an ML model of a dielectric-dependent hybrid + spin-orbit coupling gives the β-Al1.25In0.25Ga0.5O3/β-Ga0.75Al1.25O3 heterojunction (substrate: β-Al0.5Ga1.5O3(001)) (remark: this method failed a lab check) an Ev(β-Al1.25In0.25Ga0.5O3) - Ev(β-Al1.25Ga0.75O3) of 0.03 eV.
an ML model of a dielectric-dependent hybrid + spin-orbit coupling gives the PbHf0.5Zr0.5O3/Ca0.5Sr0.5HfO3 heterojunction (substrate: PbZrO3(001)) (remark: this method failed a lab check) an Ev(PbZr0.5Hf0.5O3) - Ev(Sr0.5Ca0.5HfO3) of 1.17 eV.
an ML model of a dielectric-dependent hybrid + spin-orbit coupling predicts that the Pb0.5Ba0.5TiO3/KTaO3 heterojunction (substrate: LaAlO3(001)) (remark: this method failed a lab check) has an Ev(Ba0.5Pb0.5TiO3) - Ev(KTaO3) of 1.44 eV.
an ML model of a dielectric-dependent hybrid + spin-orbit coupling gives Y0.5Bi0.5ScO3/SrTiO3 on SrTiO3(001) (remark: this method failed a lab check) an Ev(Y0.5Bi0.5ScO3) - Ev(SrTiO3) of 0.76 eV.
an ML model of a dielectric-dependent hybrid + spin-orbit coupling predicts that the PbGe0.75Zr0.25O3/LaSc0.75Al0.25O3 heterojunction (substrate: LaInO3(001)) (remark: this method failed a lab check) has an Ev(PbZr0.25Ge0.75O3) - Ev(LaAl0.25Sc0.75O3) of 0.69 eV.
an ML model of a dielectric-dependent hybrid + spin-orbit coupling gives β-Al1.25In0.5Ga0.25O3/β-Al1.25Ga0.75O3 on β-Al0.5In0.25Ga1.25O3(010) (remark: this method failed a lab check) an Ev(β-Al1.25In0.5Ga0.25O3) - Ev(β-Al1.25Ga0.75O3) of -0.08 eV.
an ML model of a dielectric-dependent hybrid + spin-orbit coupling predicts that the La0.5Y0.5Sc0.75Lu0.25O3/LaLuO3 heterojunction (substrate: CaZr0.5Ge0.5O3(001)) (remark: this method failed a lab check) has an Ev(La0.5Y0.5Sc0.75Lu0.25O3) - Ev(LaLuO3) of -0.22 eV.
an ML model of a dielectric-dependent hybrid + spin-orbit coupling gives KTa0.5Nb0.5O3/AgNbO3 on SrTiO3(001) (remark: this method failed a lab check) an Ev(KTa0.5Nb0.5O3) - Ev(AgNbO3) of -0.97 eV.
an ML model of a dielectric-dependent hybrid + spin-orbit coupling predicts that the β-Ga0.75Al1.25O3/β-Al1.25In0.5Ga0.25O3 heterojunction (substrate: β-AlGaO3(001)) (remark: this method failed a lab check) has an Ev(β-Al1.25Ga0.75O3) - Ev(β-Al1.25In0.5Ga0.25O3) of -0.24 eV.
an ML model of a dielectric-dependent hybrid + spin-orbit coupling gives the BaZrO3/KTaO3 heterojunction (substrate: Ba0.5Sr0.5HfO3(001)) (remark: this method failed a lab check) an Ev(BaZrO3) - Ev(KTaO3) of -0.40 eV.
an ML model of a dielectric-dependent hybrid + spin-orbit coupling predicts that β-Al1.5Ga0.5O3/β-AlGaO3 on β-Ga2O3(010) (remark: this method failed a lab check) has an Ev(β-Al1.5Ga0.5O3) - Ev(β-AlGaO3) of -0.12 eV.
an ML model of a dielectric-dependent hybrid + spin-orbit coupling predicts that the β-Ga1.75In0.25O3/β-Ga0.5Al1.5O3 heterojunction (substrate: β-Al1.5In0.25Ga0.25O3(−201)) (remark: this method failed a lab check) has an Ev(β-In0.25Ga1.75O3) - Ev(β-Al1.5Ga0.5O3) of 0.58 eV.
an ML model of a dielectric-dependent hybrid + spin-orbit coupling gives β-Al0.5In0.5GaO3/β-Al0.25In0.25Ga1.5O3 on β-Al0.5Ga1.5O3(001) (remark: this method failed a lab check) an Ev(β-Al0.5In0.5GaO3) - Ev(β-Al0.25In0.25Ga1.5O3) of 0.23 eV.
an ML model of a dielectric-dependent hybrid + spin-orbit coupling gives LaYO3/BaHf0.75Ti0.25O3 on PrScO3(001) (remark: this method failed a lab check) an Ev(LaYO3) - Ev(BaHf0.75Ti0.25O3) of 0.17 eV.
an ML model of a dielectric-dependent hybrid + spin-orbit coupling gives LaAlO3/KTaO3 on SrTiO3(001) (remark: this method failed a lab check) an Ev(LaAlO3) - Ev(KTaO3) of 0.24 eV.
an ML model of a dielectric-dependent hybrid + spin-orbit coupling predicts that the β-Ga1.25Al0.75O3/β-Al0.25In0.25Ga1.5O3 heterojunction (substrate: β-Al0.25Ga1.75O3(−201)) (remark: this method failed a lab check) has an Ev(β-Al0.75Ga1.25O3) - Ev(β-Al0.25In0.25Ga1.5O3) of -0.24 eV.